These calculated values have been blurred a little, so none is exact

* 4H-SiC (P6$_3$mc, hexagonal), magnesium–magnesium complex (MgSi–MgSi): approximate HSE06 (remark: Mg_Si–Mg_Si can rearrange into a lower defect) binding energy ((Mg$_\text{Si}$-Mg$_\text{Si}$) (q = 0) formed from Mg$_\text{Si}$ (q = 0) + Mg$_\text{Si}$ (q = 0), isolated defects minus complex) 0.11 eV
* monoclinic HfO2 (P21/c), La on Hf's site next to a vacancy of O: approximate HSE06 binding energy ((La$_\text{Hf}$-V$_\text{O}$) (q = -2) formed from La$_\text{Hf}$ (q = -1) + V$_\text{O}$ (q = -1), isolated defects minus complex) -0.15 eV
* HfZrO4 (Pc), Al on Hf's site next to Mg on Hf's site, an ordered alloy: approximate HSE06 (remark: the host may rearrange around Al_Hf–Mg_Hf(0); the host may rearrange around Al_Hf–Mg_Hf(-1)) (-/0) charge transition level above the VBM 0.91 eV
* AlN, hydrogen–vacancy complex (H$_\text{i}$–V$_\text{N}$): approximate HSE06 (remark: at or just beyond a band edge in HSE06) (3-/2-) charge transition level above the VBM 5.37 eV
* monoclinic ZrO$_2$ (P2$_1$/c, monoclinic), niobium–carbon complex (NbZr–CO): approximate HSE06 (remark: the host may rearrange around C_O–Nb_Zr(+5); C_O–Nb_Zr(+5) may not be converged; the host may rearrange around C_O(+4)) binding energy ((C$_\text{O}$-Nb$_\text{Zr}$) (q = +5) formed from C$_\text{O}$ (q = +4) + Nb$_\text{Zr}$ (q = +1), isolated defects minus complex) -0.04 eV